# ML estimates for possibly hypothetical materials (not simulated directly)

the β-Al1.25Ga0.75O3–β-Al0.5Ga1.5O3 heterointerface, coherently strained to (001)-oriented β-Al0.25In0.5Ga1.25O3 was studied in an ML model of a dielectric-dependent hybrid with spin–orbit coupling (remark: this method failed a lab check), where its conduction band discontinuity ΔE_c (positive if higher in β-Al0.5Ga1.5O3) equals -0.69 eV.

The (100) facet of Sn6P4 in P42/mnm was studied in ML-r²SCAN, where its E_surf equals 0.40 J/m².